| Compound | Space group | Theory | Result |
|---|---|---|---|
| Sn3NdAs4 | Cmmm | ML-r2SCAN | elastic stiffness C11 130 GPa |
| Al2Cl21Cs3N4 | I-42d | ML-r2SCAN | volume 29.6 A^3/atom |
| Sr2ZrScN | P4/mmm | ML-r2SCAN | absorption cross section per unit volume of a small sphere in water from 400 to 700 nm 28.2 μm²/μm³ |
| RbNa(OH)2 | I4/m | ML-r2SCAN | estimated direct band gap 4.50 eV |
| RbSe2Tb | R-3m | ML-r2SCAN | electron effective mass along the c axis 0.65 mₑ |
| Co4HfPt5Sc4Zr3 | R-3m | ML-r2SCAN | estimated E_gap with SO coupling 0.00 eV |
| Pt2AuSi4 | Cc | ML-r2SCAN | electrical resistivity times electron MFP 28.8 ×10⁻¹⁶ Ω m² |
| B6Nb5Ti | C2/m | ML-r2SCAN | reflectance at 633 nm 51.5 % |
| Sr3LaRhO6 | R-3c | ML-r2SCAN | c_v at 298 K 0.386 J/(g K) |
| Al6CaPd6SbY | Cm | ML-r2SCAN | reflectance at 550 nm 53.2 % |
| Cs2La2O10TeY2 | P2_1/c | ML-r2SCAN | estimated lowest direct bandgap including spin-orbit interaction 3.67 eV |
| Co3In2PtSn2 | I-4m2 | ML-r2SCAN | ε_2 at 1.5 eV excluding the intraband (Drude) term 24.4 |
| UO3 | P-62m | ML-r²SCAN+rVV10 | cohesive energy E_c 6.89 eV/atom |
| In5Ni2Zn5 | Immm | ML-r2SCAN | reflectance at 633 nm 74.5 % |
| AgO6P2Rb | P2_1/c | ML-r2SCAN | Debye temperature θ_D 258 K |
| Ba3MoOS4 | I23 | ML-r2SCAN | energy of the lowest non-ferromagnetic order relative to the ferromagnetic state -2 meV per magnetic atom |